Estimates from a network trained on simulations for real and hypothetical materials (not first-principles results).

Task: estimate the ML-r2SCAN with HSE06 band edges result for S_{O} in Ge3SiO8 (P3_221) (in the growth that favours it most) (remark: further charges may be stable).
Answer: formation energy (E_F = E_g/2) 0.80 eV

Q: What does an ML model of the study of a defect (r2SCAN, against HSE06's band edges, with one trapped carrier's self-interaction removed) give for Br_{S} in Bi6LaSbS12 (P2_1/m) (remark: further charges may be stable)?
A: The defect formation energy E_f (E_F at midgap, most favorable chemical potentials) is -0.13 eV.

Task: estimate the ML-r2SCAN with HSE06 band edges result for Li_{Zn} in Rh2ZnO4 spinel (in the growth that favours it most) (remark: further charges may be stable).
Answer: formation energy (E_F = E_g/2) -0.15 eV

Q: What does ML-r2SCAN with HSE06 band edges give for Zn_{i} in Zn3SrO4 (zinc strontium oxide) (Pmn2_1) (in the growth that favours it most) (remark: further charges may be stable)?
A: The formation energy (E_F = E_g/2) is 0.29 eV.

Q: What does an ML model of the study of a defect (r2SCAN, against HSE06's band edges) give for Nd on As's site in Be4Sn4SbAs4P3 (Cc) (remark: further charges may be stable)?
A: The defect formation energy E_f (E_F at midgap, most favorable chemical potentials) is 3.09 eV.

Task: estimate the ML-r2SCAN with HSE06 band edges result for Co on Sb's site in PtSiSb (Pbca) (in the growth that favours it most) (remark: further charges may be stable).
Answer: formation energy (E_F = E_g/2) 2.78 eV

Task: estimate the ML model of the study of a defect (r2SCAN, against HSE06's band edges, with one trapped carrier's self-interaction removed) result for F on Se's site in Be4Se3S (P63mc) (remark: further charges may be stable).
Answer: defect formation energy E_f (E_F at midgap, most favorable chemical potentials) 1.91 eV

Task: estimate the ML-r2SCAN with HSE06 band edges result for Zn_{Ga} in CuMg2GaS4 (copper magnesium gallium sulfide) (I-42m) (in the growth that favours it most) (remark: further charges may be stable).
Answer: formation energy (E_F = E_g/2) 0.13 eV

Task: estimate the ML-r2SCAN+rVV10 with HSE06 band edges result for Ba_{Ag} in Ag2InAlSe4 (silver indium aluminum selenide) (I-4) (in the growth that favours it most) (remark: further charges may be stable).
Answer: formation energy (E_F = E_g/2) 1.39 eV

Q: What does ML-r2SCAN with HSE06 band edges give for Al on N's site in Al3Ga2N5 (Pba2) (in the growth that favours it most) (remark: further charges may be stable)?
A: The formation energy (E_F = E_g/2) is 7.36 eV.

Task: estimate the ML model of the study of a defect (r2SCAN+rVV10, against HSE06's band edges) result for Ni_{In} in InAs (indium arsenide) (F-43m) (remark: further charges may be stable).
Answer: defect formation energy E_f (E_F at midgap, most favorable chemical potentials) 1.67 eV

Q: What does an ML model of the study of a defect (r2SCAN+rVV10, against HSE06's band edges) give for H_{i} in HgAg2GeTeSe3 (Cm) (remark: further charges may be stable)?
A: The defect formation energy E_f (E_F at midgap, most favorable chemical potentials) is 1.08 eV.

Task: estimate the ML model of the study of a defect (r2SCAN+rVV10, against HSE06's band edges) result for Li on Mg's site in Ag2MgSiTe4 (I-42m) (remark: further charges may be stable).
Answer: defect formation energy E_f (E_F at midgap, most favorable chemical potentials) -0.14 eV

Q: What does ML-r2SCAN with HSE06 band edges give for Na_{Ca} in CaH2P2O7 (C2/c) (in the growth that favours it most) (remark: further charges may be stable)?
A: The formation energy (E_F = E_g/2) is -0.42 eV.

Task: estimate the ML-r2SCAN with HSE06 band edges result for Sn on In's site in InPS4 (I-4) (in the growth that favours it most) (remark: further charges may be stable).
Answer: formation energy (E_F = E_g/2) 0.69 eV

Q: What does ML-r2SCAN+rVV10 with HSE06 band edges give for Sb on Te's site in MgCdTe2 (Pmc21) (in the growth that favours it most) (remark: further charges may be stable)?
A: The formation energy (E_F = E_g/2) is 0.84 eV.